Estimates, from a fitted model

Columns: ML-estimated band gap [electronvolts]; ML-estimated atomic volume [Å³]; ML-estimated formation enthalpy [eV atom⁻¹]
CuTb2CsSe4 (Cmcm), 1.57 27.2 -1.72
Fe2Rb2BF11, 3.69 15.01 -2.85
B2As6I2O11, 3.37 17.40 -1.47
AgIn0.3Ga0.7Te2, 1.18 30.6 -0.31
Nd5Y11O24, 5.14 15.29 -3.87
Cd4Sb2I2.92O0.08, 1.72 33.7 -0.41
Nb2BaSb2S11, 1.53 24.2 -0.84
Cu2HgSn0.53Ge0.47S4, 1.12 20.5 -0.38
Nb0.4CoP1.6O6, 2.93 12.18 -2.31
Ir2MnLiO8, 0.16 10.34 -1.22
La0.8Ce0.2I0.75Br2.25, 3.46 33.8 -2.19
K2Pd0.8Pt0.2C2, 2.27 24.1 -0.06
CTaN3, 2.42 12.52 -0.49
In0.96Ni0.04TaO4, 4.65 11.90 -2.65
Al0.85Ga0.15N (P63mc), 5.47 10.59 -1.51
Mn4GdB3O10, 4.11 10.82 -2.60
CdMn2SeO6, 3.00 13.41 -1.55
Na2SnAs2S6, 1.90 23.5 -0.62
In2Y8S15 (I41cd), 2.37 23.2 -2.03
NiIn2Se4, 0.97 24.7 -0.56
ZnBH5, 6.07 10.05 -0.03
Sr3Ti1.96Zr0.04O5F4, 3.47 12.76 -3.67
Ag4FeIn2Al2Te9, 1.28 30.5 -0.34
In4Ba5Te4Se7, 1.84 33.2 -1.44